compound	space group	functional	spin-splitting parameter α of the valence band [eV Å]
C$_{28}$H$_{32}$CdN$_{2}$O$_{4}$P$_{2}$S$_{4}$	P$\bar{1}$	ML-r2SCAN + spin-orbit coupling	0.0000
K2RbCs3Br6	I2_12_12_1	ML-r2SCAN + spin-orbit coupling	0.0433
TlRh3O6	C2/m	ML-r2SCAN + spin-orbit coupling	0.0000
C$_{10}$H$_{18}$N$_{2}$O$_{7}$Zn	P$\bar{1}$	ML-r2SCAN + spin-orbit coupling	0.0000
Tl$_{2}$PtBr$_{2}$Cl$_{2}$	Pmm2	ML-r2SCAN + spin-orbit coupling	0.0761
Ba6Rh2AsBr3	C2221	ML-r2SCAN + spin-orbit coupling	0.1404
SrZrAsPO8	P-3	ML-r2SCAN + spin-orbit coupling	0.0000
AcZrSiAuN5	P-1	ML-r2SCAN + spin-orbit coupling	0.0000
KNaSc2Cl8	P2/m	ML-r2SCAN + spin-orbit coupling	0.0000
Ca2Nb2FeSbO11	C2	ML-r2SCAN + spin-orbit coupling	0.0690
N$_{6}$H$_{6}$	Pbca	ML-r2SCAN + spin-orbit coupling	0.0000
Ba$_{4}$ZnTiTa$_{2}$O$_{12}$	P4/mmm	ML-r2SCAN + spin-orbit coupling	0.0000
Cu2TeO2(SeO3)2	P21/c	ML-r2SCAN + spin-orbit coupling	0.0000
La$_{5}$AgHf$_{2}$O$_{7}$S$_{5}$	Pnma	ML-r2SCAN + spin-orbit coupling	0.0000
Se16H17NO3S2	P-1	ML-r2SCAN + spin-orbit coupling	0.0000
C9H9O3	P-1	ML-r2SCAN + spin-orbit coupling	0.0000
Cu2TeSe2S	Cc	ML-r2SCAN + spin-orbit coupling	0.3048
ordered Mg$_{0.5}$Zn$_{0.5}$Te	Pnma	ML-r2SCAN + spin-orbit coupling	0.0000
BiLa$_{3}$S$_{6}$	I4$_{1}$md	ML-r2SCAN + spin-orbit coupling	0.1010
MgUIn2O7	Pbcm	ML-r2SCAN + spin-orbit coupling	0.0000
HfBe$_{2}$NbBO$_{8}$	Cm	ML-r2SCAN + spin-orbit coupling	0.0794
Sr2AgCsCl6	P1	ML-r2SCAN + spin-orbit coupling	0.0955
Cd9Ga5AuSe20	C2/m	ML-r2SCAN + spin-orbit coupling	0.0001
C22H10F4N2	P-1	ML-r2SCAN + spin-orbit coupling	0.0000